Crystal & Method & Remark & VBM of In0.875Ga0.125As relative to In0.6875Al0.3125As [eV] \\
\hline
Ga0.125In0.875As/Al0.3125In0.6875As (substrate: GaAs0.25Sb0.75(001)) & ML-HSE06 + SOC & this method failed a lab check & 0.16 \\